Estimated by a model fitted to DFT

Q: What does ML-estimated r2SCAN+rVV10 give for the Pd3S (110) (Cmcm)/NbB (001) (Cmcm) interface?
A: The work of separation is 4.17 J/m².

Task: estimate the ML-estimated r2SCAN+rVV10 result for the Fe3O4 (110) (Fd-3m)/Ag (100) (Fm-3m) interface.
Answer: work of separation 1.02 J/m²

Task: estimate the ML-estimated r2SCAN+rVV10 result for Pm-3m HfRu(100) on I41/amd Sn(101).
Answer: work of separation 3.69 J/m²

Task: estimate the ML-estimated r2SCAN+rVV10 result for a Ti (0001)/Li2SiO3 (100) stack (remark: this method failed a lab check: a work of adhesion's change between two substrates).
Answer: work of separation 1 J/m²

Q: What does ML-estimated r2SCAN+rVV10 give for the Ge (100) (Fd-3m)/SrTiO3 (110) (Pm-3m) interface?
A: The work of separation is 1.15 J/m².

Q: What does ML-estimated r2SCAN+rVV10 give for the YB12 (110) (Fm-3m)/SnSe (100) (Pnma) interface (remark: this method failed a lab check: work of separation)?
A: The work of separation is 1.12 J/m².

Task: estimate the ML-estimated r2SCAN+rVV10 result for a CuAu (101)/corundum-structured Al2O3 (01−12) stack (remark: this method failed a lab check: a work of adhesion's change between two substrates).
Answer: work of separation 0.93 J/m²

Q: What does ML-estimated r2SCAN+rVV10 give for a K (110)/CaWO4 (001) stack (remark: this method failed a lab check: a work of adhesion's change between two substrates)?
A: The work of separation is 0.56 J/m².

Q: What does ML-estimated r2SCAN+rVV10 give for the MgB2 (10-11) (P6/mmm)/AlSb (111)A (F-43m) interface (remark: this method failed a lab check: work of separation)?
A: The work of separation is 1.32 J/m².

Q: What does ML-estimated r2SCAN+rVV10 give for the NbRh3 (111) (Pm-3m)/RbF (100) (Fm-3m) interface (remark: this method failed a lab check: work of separation)?
A: The work of separation is 0.56 J/m².

Task: estimate the ML-estimated r2SCAN+rVV10 result for the SrPd2 (110) (Fd-3m)/GaN (11-20) (P63mc) interface (remark: this method failed a lab check: work of separation).
Answer: work of separation 1.75 J/m²

Q: What does ML-estimated r2SCAN+rVV10 give for Fm-3m Cu(111) on R-3m Sr2NBr(0001) (remark: this method failed a lab check: work of separation)?
A: The work of separation is 0.4 J/m².